Sr$_{7}$HfB$_{6}$O$_{18}$ (space group No. 148), $\mathrm{Nb_{Hf}}$; ML-DFT-HSE06 (remark: further charges may be stable); transition level above valence band (+1/0): 3.2 eV
RuS$_{2}$ (ruthenium(IV) sulfide) (space group No. 205), $\mathrm{Br_{S}}$; ML-DFT-HSE06 (remark: further charges may be stable); transition level above valence band (+1/0): 1.6 eV
defect spinel Ti$_{3}$Zn$_{2}$O$_{8}$, $\mathrm{O_{i}}$; ML-r²SCAN with HSE06 band edges (remark: further charges may be stable); transition level above valence band (+1/0): 1.4 eV
Sn$_{2}$S$_{3}$O$_{12}$ (space group No. 2), $\mathrm{N_{O}}$; ML-r²SCAN+rVV10 with HSE06 band edges (remark: further charges may be stable); transition level above valence band (+1/0): 0.8 eV
CuGa2AsTe2 (space group I-4m2), Si on Ga's site; ML-DD-RSH-CAM (remark: further charges may be stable); transition level above valence band (+1/0): 1.1 eV
SnO2 (space group Pbcn), C on O's site; ML-DFT-HSE06 (remark: further charges may be stable); transition level above valence band (+1/0): 2.7 eV
barium copper selenide (BaCu$_{2}$Se$_{2}$) (space group No. 62), $\mathrm{F_{Se}}$; ML-DFT-HSE06 (remark: further charges may be stable); transition level above valence band (+1/0): 1.3 eV
In$_{2}$AsP (space group No. 160), $\mathrm{O_{As}}$; ML-DFT-HSE06 (remark: further charges may be stable); transition level above valence band (+1/0): 0.8 eV
indium aluminum nitride (In$_{4}$AlN$_{5}$) (space group No. 4), $\mathrm{V_{Al}}$; ML-DFT-HSE06 (remark: further charges may be stable); transition level above valence band (+1/0): 1.5 eV
indium aluminum antimonide (InAl$_{2}$Sb$_{3}$) (space group No. 9), $\mathrm{Sb_{i}}$; ML-DFT-HSE06 (remark: further charges may be stable); transition level above valence band (+1/0): 0.4 eV
GeAsS (space group No. 52), $\mathrm{F_{S}}$; ML-r²SCAN+rVV10 with HSE06 band edges (remark: further charges may be stable); transition level above valence band (+1/0): 1.4 eV
magnesium cadmium zinc telluride (MgCdZn$_{2}$Te$_{4}$) (space group No. 121), $\mathrm{Al_{Mg}}$; ML-r²SCAN+rVV10 with HSE06 band edges (remark: further charges may be stable); transition level above valence band (+1/0): 2.2 eV
Sn$_{2}$Zn$_{2}$AsP$_{3}$ (space group No. 5), $\mathrm{Fe_{Zn}}$; ML-r²SCAN with HSE06 band edges (remark: further charges may be stable); transition level above valence band (+1/0): 0.2 eV
vanadium tungsten oxide (V$_{2}$WO$_{8}$) (space group No. 8), $\mathrm{Li_{i}}$; ML-r²SCAN with HSE06 band edges (remark: further charges may be stable); transition level above valence band (+1/0): 2.5 eV
Lu2WO6 (space group P2/c), Cl on O's site; ML-r²SCAN with HSE06 band edges (remark: further charges may be stable); transition level above valence band (+1/0): 3.8 eV
As$_{2}$Se$_{3}$ (diarsenic triselenide) (space group No. 14), $\mathrm{Pb_{As}}$; ML-DFT-HSE06 (remark: further charges may be stable); transition level above valence band (+1/0): 0.5 eV
K2Ag4Be2S5 (space group P42/mnm), S vacancy; ML-DD-RSH-CAM (remark: further charges may be stable); transition level above valence band (+1/0): 1.1 eV
LiBeSb (space group P63mc), Sb vacancy; ML-DD-RSH-CAM (remark: further charges may be stable); transition level above valence band (+1/0): 0.6 eV
Ba1 Ga2 Ge1 Te5 (space group #4), point defect Pr_{Ba}; ML-DFT-HSE06 (remark: further charges may be stable; 4f levels left out); transition level above valence band (+1/0): 1.3 eV
niobium molybdenum oxide (Nb$_{2}$MoO$_{8}$) (space group No. 1), $\mathrm{H_{i}}$; ML-DD-RSH-CAM (remark: further charges may be stable); transition level above valence band (+1/0): 3.5 eV
YAlSe3 (space group Pnma), Se vacancy; ML-r²SCAN with HSE06 band edges (remark: further charges may be stable); transition level above valence band (+1/0): 1.7 eV
Na14Cd2O9 (space group P-3), La on Na's site; ML-DFT-HSE06 (remark: further charges may be stable); transition level above valence band (+1/0): 2.9 eV
calcium ferrite-type strontium indium oxide, $\mathrm{H_{i}}$; ML-DFT-HSE06 (remark: further charges may be stable); transition level above valence band (+1/0): 3.5 eV
silver erbium oxide (AgErO$_{2}$) (space group No. 166), $\mathrm{V_{O}}$; ML-DFT-HSE06 (remark: further charges may be stable; 4f levels left out); transition level above valence band (+1/0): 1.6 eV